Surrogate-model predictions

With ML-predicted HSE06, we obtain for W on Hf's site next to interstitial H in HfO2 in Pca21 (remark: shallow levels aren't counted) a ε(+1/0) above the valence band maximum of 3.82 eV.
With estimated r2SCAN, we obtain for Zn interstitial in the 0 charge state in SiC in F-43m (3C) an activation energy for migration of 1.6 eV.
Calculations on interstitial Te with charge 0 in GaN (wurtzite) with ML-estimated HSE06 yield a migration energy of 1.43 eV.